Values estimated by a neural network for real and hypothetical materials

## Li4(OH)3Cl (space group P21/m)
ML-DFT (r2SCAN) results
mean electron mass: 0.59 m_e

## SrCdO2 (space group Pnma)
ML-DFT (r2SCAN) results
electronic permittivity by r2SCAN: 4.40

## CrBS3 (space group R-3c)
ML-GW (G0W0 from r2SCAN) results
estimated band gap: 1.95 eV

## YNbO4 (space group I4/mmm)
ML-hybrid DFT (HSE06) results
estimated band gap: 4.74 eV